Task: estimate the ML-r2SCAN+rVV10 with HSE06 band edges result for YOF (0001) grown on CuInO2 (01-12).
Answer: barrier height for electrons going from CuInO2 to YOF 2.7 eV

Q: What does ML-r2SCAN+rVV10 with HSE06 band edges give for Ag2BaS2 (0001) grown on Ge (110), fit 2?
A: The barrier height for electrons going from Ge to Ag2BaS2 is 0.1 eV.

Q: What does ML-r2SCAN+rVV10 with HSE06 band edges give for PtS2 (0001) grown on MgRh2O4 (100)?
A: The barrier height for electrons going from MgRh2O4 to PtS2 is -1.1 eV.

Q: What does ML-r2SCAN+rVV10 with HSE06 band edges give for Ca4Bi2O (001) grown on NdAlO3 (10-14), fit 2 (remark: 4f levels left out)?
A: The barrier height for electrons going from NdAlO3 to Ca4Bi2O is -0.1 eV.

Task: estimate the ML-r2SCAN+rVV10 with HSE06 band edges result for Y2GeO5 (110) grown on ZnSiAs2 (110).
Answer: barrier height for electrons going from ZnSiAs2 to Y2GeO5 0.6 eV

Q: What does ML-r2SCAN+rVV10 with HSE06 band edges give for LiBr (110) grown on AlInN2 (100) [wurtzite (11-20)]?
A: The barrier height for electrons going from AlInN2 to LiBr is 2.2 eV.

Task: estimate the ML-r2SCAN+rVV10 with HSE06 band edges result for Bi2Te3 (0001) grown on Y2SiO5 (20-1).
Answer: barrier height for electrons going from Y2SiO5 to Bi2Te3 -4.3 eV

Task: estimate the ML-r2SCAN+rVV10 with HSE06 band edges result for P42/mnm SnO2(100) on Fd-3m Ge(100), fit 2.
Answer: barrier height for electrons going from Ge to SnO2 -1.1 eV

Q: What does ML-r2SCAN+rVV10 with HSE06 band edges give for Fm-3m PbS(100) on Ia-3 Tm2O3(110) (remark: 4f levels left out)?
A: The barrier height for electrons going from Tm2O3 to PbS is -2.7 eV.

Q: What does ML-r2SCAN+rVV10 with HSE06 band edges give for Pn-3m K2O(110) on Pm-3m PbTiO3(110), fit 2?
A: The barrier height for electrons going from PbTiO3 to K2O is 1.2 eV.

Task: estimate the ML-r2SCAN+rVV10 with HSE06 band edges result for Bi2Te2Se (0001) grown on Al4C3 (0001).
Answer: barrier height for electrons going from Al4C3 to Bi2Te2Se -2.4 eV

Q: What does ML-r2SCAN+rVV10 with HSE06 band edges give for R-3m RbTbS2(10-14) on I41/amd ThSiO4(110) (remark: 4f levels left out)?
A: The barrier height for electrons going from ThSiO4 to RbTbS2 is -1.0 eV.

Task: estimate the ML-r2SCAN+rVV10 with HSE06 band edges result for ZnSb (001) grown on MgO (100).
Answer: barrier height for electrons going from MgO to ZnSb -4.2 eV

Task: estimate the ML-r2SCAN+rVV10 with HSE06 band edges result for NaMgF3 (010) grown on CuInS2 (110).
Answer: barrier height for electrons going from CuInS2 to NaMgF3 3.6 eV

Task: estimate the ML-r2SCAN+rVV10 with HSE06 band edges result for V2O5 (001) grown on SrS (100).
Answer: barrier height for electrons going from SrS to V2O5 -2.7 eV

Q: What does ML-r2SCAN+rVV10 with HSE06 band edges give for Al6Ge5 (10-11) grown on Si (111)?
A: The barrier height for electrons going from Si to Al6Ge5 is 0.0 eV.

Q: What does ML-r2SCAN+rVV10 with HSE06 band edges give for hexagonal CdS (0001)B grown on AgTcO4 (001)?
A: The barrier height for electrons going from AgTcO4 to CdS is 0.8 eV.

Q: What does ML-r2SCAN+rVV10 with HSE06 band edges give for Pna21 BiInO3(110) on R-3m GeSb2Te4(0001)?
A: The barrier height for electrons going from GeSb2Te4 to BiInO3 is 1.8 eV.

Task: estimate the ML-r2SCAN+rVV10 with HSE06 band edges result for GaP (110) grown on AlInP2 (112) [zincblende (110)].
Answer: barrier height for electrons going from AlInP2 to GaP 0.2 eV

Task: estimate the ML-r2SCAN+rVV10 with HSE06 band edges result for monoclinic HfO2 (11-1) grown on CaGe2O5 (100).
Answer: barrier height for electrons going from CaGe2O5 to HfO2 1.8 eV

Task: estimate the ML-r2SCAN+rVV10 with HSE06 band edges result for Ba2OTe (001) grown on MnF2 (100).
Answer: barrier height for electrons going from MnF2 to Ba2OTe -0.4 eV

Q: What does ML-r2SCAN+rVV10 with HSE06 band edges give for MgAl2O4 (100) grown on BeS (110)?
A: The barrier height for electrons going from BeS to MgAl2O4 is 0.6 eV.

Task: estimate the ML-r2SCAN+rVV10 with HSE06 band edges result for La2TiO5 (001) grown on RbSmO2 (0001) (remark: 4f levels left out).
Answer: barrier height for electrons going from RbSmO2 to La2TiO5 -2.9 eV

Task: estimate the ML-r2SCAN+rVV10 with HSE06 band edges result for YSF (0001) grown on orthorhombic CsPbBr3 (010).
Answer: barrier height for electrons going from CsPbBr3 to YSF 0.8 eV